Approximate values from a learned model for real and hypothetical materials (not calculations).

Q: What does ML-DFT (r2SCAN) give for the InGaP2(001)–RhSi interface?
A: The interface energy is 1.19 J/m².

Task: estimate the ML-DFT (r2SCAN) result for TiZn3 on GaN(0001).
Answer: interface energy 0.30 J/m²

Task: estimate the ML-DFT (r2SCAN) result for Mo on ZnO(000-1).
Answer: interface energy -0.28 J/m²

Q: What does ML-DFT (r2SCAN) give for YAu on In2AsP(001)?
A: The interface energy is -0.69 J/m².